Calculated results with some random noise added

With approximate HSE06, we obtain for the nearest-neighbour pair of Lu occupying one Hf site and the N-on-O substitution in monoclinic HfO2 (remark: the host may rearrange around Lu_Hf–N_O(+3)) a defect-pair binding energy for Lu_Hf(-1) + N_O(+4) → Lu_Hf–N_O(+3) of 1.1 eV.